Crystal	Space group	Method	G-modulus [GPa]
LaAl4Si3	R-3, no. 148	ML-DFT (PBEsol)	33.9
Ca3FeAlTi2SiO12	I-42d, no. 122	ML-r2SCAN+U	69